README: all listed values are machine-learned estimates of what the stated method would give and should not be cited as calculations or measurements. Some random noise has been added.

Our estimated r²SCAN estimate of the dopant segregation energy for substitutional phosphorus at the interface that SiGe (110) forms with Co (remark: an idealized interface) is -0.81 eV.
The short answer is that the estimated r²SCAN energy of segregation (dopant at the optimal interface site minus dopant in the semiconductor) for CuGa₂ (relaxed from COD 1524302) on Si (111) with zinc occupying one Si site at the interface (remark: an idealized interface) is -1.0 eV.
The short answer is that the estimated r²SCAN energy of segregation (dopant at the optimal interface site minus dopant in the semiconductor) for a substitutional tellurium atom at the interface that Si (100) forms with Rh (fcc) (remark: an idealized interface) is about -1.3 eV.
Within the estimated r²SCAN approximation, the bulk-to-interface transfer energy (dopant energy at the best interface site minus that in the semiconductor) for one arsenic atom in place of a host Si atom at the buried interface of PdGa₅-covered Si (100) (remark: an idealized interface) takes the value -0.6 eV.
For the segregation energy per atom (most stable interface position minus a position inside the semiconductor) for the Zr_i defect sitting between the BaGe film and the Si (100) surface (remark: an idealized interface), the estimated r²SCAN value is -0.6 eV.
Applied to one molybdenum atom in an interstitial position at the interface of SiGe (100) with an overlayer of Re (remark: an idealized interface), estimated r²SCAN gives the bulk-to-interface segregation energy as -3.06 eV.
With the estimated r²SCAN functional, the segregation energy per atom (most stable interface position minus a position inside the semiconductor) for a single sulfur interstitial at the boundary between Si (111) and a film of Rh₂Si (remark: an idealized interface) works out to about -1.3 eV.
The segregation energy per dopant atom obtained with estimated r²SCAN for the Ti/Si (100) heterointerface hosting carbon on the Si sublattice (remark: an idealized interface) is -1.03 eV.
Q: What is the estimated r²SCAN best-site segregation energy (interface minus semiconductor interior) for interstitial hydrogen placed at the HfO₂-on-Si₃Ge (001) interface (remark: an idealized interface; a learned potential made the glass)? A: -1.7 eV.
As for selenium substituting for Ge at the interface that Ge (100) forms with TiO₂ (remark: an idealized interface; a learned potential made the glass), the interfacial segregation energy with estimated r²SCAN comes out at -1.7 eV.
We report the estimated r²SCAN best-site segregation energy (interface minus semiconductor interior) for silver at an interstitial site at an interface site in the PdGe/Ge (111) stack (remark: an idealized interface) as -2.1 eV.
If estimated r²SCAN is used for cobalt at an interstitial site at the interface between TiNi₂Ga and SiGe (100) (remark: an idealized interface), the resulting dopant segregation energy is about -2.0 eV.
If estimated r²SCAN is used for nitrogen on a host lattice site at the interface that Si (100) forms with Sc₀.₉Al₀.₁O₁.₅ (remark: an idealized interface; a learned potential made the glass), the resulting interface segregation energy (lowest-energy interface site minus semiconductor bulk site) is about -1.87 eV.
The predicted best-site segregation energy (interface minus semiconductor interior) for sodium at an interstitial site at the Si (100) face beneath a layer of CuTe (remark: an idealized interface), using estimated r²SCAN, is -3.1 eV.
Checked the estimated r²SCAN segregation energy (minimum dopant energy over interface sites minus its energy within the semiconductor) for a single arsenic atom replacing Si at the interface between VGe₂ (CrSi2 type) and SiGe (110) (remark: an idealized interface) and got about -1.1 eV.
The estimated r²SCAN data give the segregation energy (energy change on moving the dopant from inside the semiconductor to its most stable interface site) for the YGe/Si (111) heterointerface hosting the Au_i defect (remark: an idealized interface) as about -4.0 eV.
With exchange and correlation described by estimated r²SCAN, the best-site segregation energy (interface minus semiconductor interior) for an interstitial zirconium atom at the interface between La and Si (100) (remark: an idealized interface) is -1.7 eV.
